Predictions of a model fitted to DFT for possibly hypothetical materials:

Task: estimate the ML-r²SCAN result for Ga₁₂PdU₄ in Im3̄m, #229.
Answer: plasma frequency 2.27 eV

Task: estimate the ML-r²SCAN result for Al₅Cr₂₄ in I4̄3m, #217.
Answer: plasma frequency 1.03 eV

Q: What does ML-r²SCAN give for RhRu₃Al₆Y₄ in Amm2, #38?
A: The plasma frequency is 2.87 eV.

Task: estimate the ML-r2SCAN+rVV10 result for Pd₃Re in P6̄m2, #187.
Answer: plasma frequency 6.07 eV

Task: estimate the ML-r²SCAN result for Ga₆Ca₅La in Cmmm, #65.
Answer: plasma frequency 4.74 eV

Q: What does ML-r²SCAN give for PtRh₆V₂ in C2/m, #12?
A: The plasma frequency is 3.94 eV.

Q: What does ML-r²SCAN give for Ti₅Sb₂ in C2/m, #12?
A: The plasma frequency is 1.68 eV.

Task: estimate the ML-r²SCAN result for Ni₃MgSc₂ in R3̄m, #166.
Answer: plasma frequency 4.45 eV

Task: estimate the ML-r²SCAN result for IrZr₅Te₃ in C2/m, #12.
Answer: plasma frequency 2.29 eV

Q: What does ML-r²SCAN give for La8NiGe17Ir9Au in P-6m2?
A: The plasma frequency is 3.17 eV.

Q: What does ML-r²SCAN give for LaRh2Al5 in R3m?
A: The plasma frequency is 3.92 eV.

Task: estimate the ML-r²SCAN result for V₃IrZr₂ in P6₃/mmc, #194.
Answer: plasma frequency 2.77 eV

Task: estimate the ML-r²SCAN result for Al₂Au₂Pd in Pmmn, #59.
Answer: plasma frequency 6.51 eV

Q: What does ML-r2SCAN+rVV10 give for Bi₆CoIn₆Mg₁₀ in P6̄m2, #187?
A: The plasma frequency is 3.06 eV.

Task: estimate the ML-r²SCAN result for W₅Co₂Nd₂C₃ in I4̄m2, #119.
Answer: plasma frequency 2.12 eV

Task: estimate the ML-r²SCAN result for Al₂Mn₂Ge₅ in Amm2, #38.
Answer: plasma frequency 2.70 eV